Learned estimates of DFT results for known or invented materials (not first-principles results)

Crystal  Space group  Functional  Result
ZrAuP2  Amm2  ML-DFT-r2SCAN  LSPR quality factor −ε′/ε″ (λ = 633 nm) 0.02
Au7Al  Fm-3m  ML-DFT-r2SCAN  reflectivity at the bottom of the spectral dip 48.5 %